Machine-learning estimates, not calculations

{"compound": "monoclinic zirconium dioxide", "space_group": "P21/c, monoclinic", "system": "(In_Zr–Mg_Zr) defect complex", "method": "estimated HSE06", "remark": "shallow levels aren't counted", "(−3/−1) level relative to the valence band maximum [eV]": 1.73}
{"compound": "magnesium oxide (MgO)", "space_group": "Fm-3m, cubic", "system": "diffusion of magnesium-site iron via magnesium vacancies, rock-salt, q=-1", "method": "estimated r2SCAN", "migration barrier [eV]": 2.19}
{"compound": "C", "space_group": "Fd-3m", "system": "Mg on C's site next to interstitial Na", "method": "surrogate HSE06", "association energy (positive if bound) for Mg_C⁻¹ + Na_i⁺¹ → (Mg_C-Na_i)⁰ [eV]": 2.76}
{"compound": "diamond cubic silicon", "space_group": "Fd-3m, cubic", "system": "(Fe_i–Fe_i) defect complex", "method": "estimated HSE06", "association energy (positive if bound) for Fe_i⁺¹ + Fe_i⁺¹ → (Fe_i-Fe_i)⁺² [eV]": 0}
{"compound": "wurtzite GaN", "space_group": "P63mc", "system": "Ba on Ga's site next to Sb on Ga's site", "method": "ML-predicted HSE06", "association energy (positive if bound) for Fermi energy at the conduction band edge [eV]": 0.89}
{"compound": "gallium phosphide (GaP)", "space_group": "F-43m, cubic", "system": "Se_i migration, zinc-blende, q=+1", "method": "ML-estimated r2SCAN", "migration barrier [eV]": 1.21}
{"compound": "gallium antimonide (GaSb)", "space_group": "F-43m, cubic", "system": "diffusion of gallium-site silicon via gallium vacancies, zinc-blende, q=-1", "method": "surrogate r2SCAN", "migration barrier [eV]": 1.69}
{"compound": "anatase TiO2", "space_group": "I41/amd", "system": "Ca on Ti's site next to Nb on Ti's site", "method": "ML-predicted HSE06", "remark": "shallow levels aren't counted", "(+1/+2) level relative to the valence band maximum [eV]": 0.69}
{"compound": "ferroelectric orthorhombic hafnia", "system": "(Mo_Hf–Si_O) defect complex", "method": "ML-predicted HSE06", "association energy (positive if bound) for Mo_Hf⁺² + Si_O⁺² → (Mo_Hf-Si_O)⁺⁴ [eV]": 0.93}
{"compound": "InGaZnO4", "space_group": "P2/m", "system": "F on O's site next to interstitial K, an ordered alloy", "method": "ML-predicted HSE06", "association energy (positive if bound) for neutral defects [eV]": -0.26}
{"compound": "sphalerite zinc selenide", "system": "(Hf_Zn–Nb_Zn) defect complex", "method": "ML-predicted HSE06", "association energy (positive if bound) for Hf_Zn⁺² + Nb_Zn⁰ → (Hf_Zn-Nb_Zn)⁺² [eV]": 0.23}
{"compound": "HfZrO4", "space_group": "Pc", "system": "Cd on Hf's site next to W on Zr's site, an ordered alloy", "method": "estimated HSE06", "remark": "shallow levels aren't counted", "(−5/−3) level relative to the valence band maximum [eV]": 5.31}